Rough figures, taken from calculations and perturbed at random

## bixbyite In2O3, nearest-neighbour configuration of the O monovacancy and an empty In lattice site
approximate HSE06 results
remark: the host may rearrange around v_In–v_O(+3); the host may rearrange around v_In–v_O(+2)
ε(+3/+2) − E_V: 0.2 eV

## monoclinic ZrO2, C in place of one O atom next to Nb on the Zr site
approximate HSE06 results
remark: C_O–Nb_Zr(+7) may not be converged; the host may rearrange around C_O–Nb_Zr(+5); C_O–Nb_Zr(+5) may not be converged
E(+7/+5) − E_VBM: 2.08 eV

## baddeleyite-type HfO2, C on the O site paired with C on the O site
approximate HSE06 results
remark: C_O–C_O(+4) has rearranged away from the named sites; a level of C_O–C_O may be missing
(+4/+2) level measured from the valence band maximum: 1.66 eV

## α-Al2O3, Ge on Al's site next to Zn on Al's site
approximate HSE06 results
transition level above valence band (+2/+1): 0.33 eV

## 4H-SiC (P63mc), vanadium (V, which isn't a vacancy) on Si's site next to interstitial C
approximate HSE06 results
(3+/2+) defect level above the top of the valence band: 0.99 eV

## Hf0.5Zr0.5O2 in hafnia's polar orthorhombic form, with Hf and Zr in alternate (001) planes, V_Zr defect adjacent to W occupying one Hf site
approximate HSE06 results
remark: some electrons of W_Hf–v_Zr(-7) may be the host's own; W_Hf–v_Zr(-7) may not be converged; some electrons of W_Hf–v_Zr(-8) may be the host's own; W_Hf–v_Zr(-8) may not be converged; the host may rearrange around W_Hf–v_Zr(-8); a level of W_Hf–v_Zr may be missing
-7/-8 ionization level above the VBM: 4.66 eV

## cubic BN, sulfur on the nitrogen site next to a vacant boron site
approximate HSE06 results
energy of the -1/-2 transition above the valence band top: 3.88 eV

## β-Ga2O3, complex of S in place of one O atom and an extra, interstitial O atom
approximate HSE06 results
remark: S_O–O_i(+2) has rearranged away from the named sites
transition level above valence band (+2/0): 1.96 eV

## rock-salt MgO, Sc on the Mg sublattice adjacent to one Al atom in place of a host Mg atom
approximate HSE06 results
remark: at or just beyond a band edge in HSE06
E(+1/0) − E_VBM: 6.28 eV

## silicon, Sb in place of one Si atom paired with a H interstitial
approximate HSE06 results
energy of the +2/0 transition above the valence band top: -0.03 eV